Machine-learning estimates, not calculations

[ML-estimated HSE06] wurtzite BeO, Te atom occupying an O site beside Re substituting for Be: pair binding energy for a Fermi level at the valence band's top = -2.82 eV
[ML-predicted HSE06] HfZrO4 in Pc, nearest-neighbor pair of a Fe_i interstitial and a Na_Hf substitution, an ordered alloy: binding energy with pair and constituents neutral = 6.57 eV